Machine-learning estimates for possibly hypothetical materials.

We ran ML-r2SCAN on Bi4 O18 Si5 Zr1 (space group Pm, no. 6) and found that its hole effective mass is 2.79 m0.

We ran ML-r²SCAN+U on Cu1 O6 Pb2 W1 (space group C2/m, no. 12) and found that its hole effective mass is 2.72 m0.